Approximate values: calculated results with some random noise added.

With approximate r2SCAN, the vacancy formation energy (VFE) for Nb-vacancy-assisted migration of Nb-site Ti in bcc Nb is about 3.28 eV.
Note that the approximate HSE06 migration energy (E<sub>m</sub>) for three-dimensional transport for Pt migration by the interstitial mechanism in Sc2O3 (Ia-3, bixbyite, charge +2) is 1.28 eV.
Here the binding energy between a solute atom and a vacancy (positive if favourable) for Ru-vacancy-assisted migration of Ru-site Zr in hcp Ru is given by approximate r2SCAN as about 0.5 eV.
Entry for Mg at the Hf position next to Y at the Hf position in monoclinic HfO<sub>2</sub>: approximate PBE0 (−1/−3) CTL above the VBM = 2.31 eV.
System: a cubic Cu<sub>3</sub>Au (110) contact to antiperovskite K<sub>3</sub>AuO (110) (remark: this method failed a lab check: a barrier's change between two metals on one substrate); functional: approximate r2SCAN+rVV10 with HSE06 band edges; E<sub>F</sub> − E<sub>v</sub> at the interface: about 0.9 eV.
The approximate HSE06 result for the metastable (+2/+1) CTL above the VBM of F at the O position next to a Sr monovacancy in antiferrodistortive O<sub>3</sub>SrTi (remark: sensitive to the host's soft mode; the perfect host can distort, which the reference lacks; the host may rearrange around F_O–v_Sr(+2); a lower state of F_O–v_Sr(+2) may be missing) is about 0.99 eV.
With exchange and correlation described by approximate r2SCAN, the (+3/+2) CTL above the VBM for Ca at the Hf position next to W at the Hf position in m-HfO<sub>2</sub> (remark: the host may rearrange around Ca_Hf–W_Hf(+3); the host may rearrange around Ca_Hf–W_Hf(+2)) is 0.15 eV.
Q: What is the approximate r2SCAN (Ansatz, on VASP's structure) dopant segregation energy referenced to the bulk for sample 4 of the a-Ti<sub>0.50</sub>(Si,Ge)0.50/Si<sub>0.5</sub>Ge<sub>0.5</sub> contact stack with B in place of Si in the amorphous layer (site 4, coordination shell of 3 Ti, 2 Ge and 2 Si)? A: about -0.60 eV.
Question: For P for Ge in plane 3 (site 2, with 3 Ge and 1 Si as neighbours) at a contact of amorphous Ni0.50(Si,Ge)0.50 on Si0.5Ge0.5, sample 3, what is the ΔΦ<sub>Bn</sub> in approximate r2SCAN (VASP, unrelaxed)? Answer: about -0.4 eV.
The interfacial segregation energy relative to bulk Si<sub>0.75</sub>Ge<sub>0.25</sub> that approximate r2SCAN assigns to an interfacial Mg_Ge or Mg_Si defect in the Si<sub>0.75</sub>Ge<sub>0.25</sub>/Si(110) heterostructure (1.19×10¹⁴ per cm²) (remark: another sort of site lies lower; the alloy is an ordered stand-in) is about 0.0 eV.
If approximate HSE06 is used for Ta on Zr's site next to interstitial O in monoclinic ZrO2 (P21/c) (remark: Ta_Zr–O_i(-2) is lower with its parts further apart), the resulting binding energy of the complex (> 0 is attractive) for Fermi level at the conduction band minimum is about -0.17 eV.
Q: What is the approximate r2SCAN+rVV10 with HSE06 band edges VBO (HfNI − Bi<sub>2</sub>Te<sub>2</sub>Se) for a Bi<sub>2</sub>Te<sub>2</sub>Se/HfNI van der Waals heterostructure (remark: this method failed a lab check: barrier for holes)? A: about 0.53 eV.
Note that the approximate r2SCAN ΔE<sub>seg</sub> (bulk Si → interface) for an interfacial Te_Ge or Te_Si defect in the Si<sub>0.75</sub>Ge<sub>0.25</sub>/Si(110) heterostructure (1.19×10¹⁴ per cm²) (remark: the alloy is an ordered stand-in) is -0.03 eV.
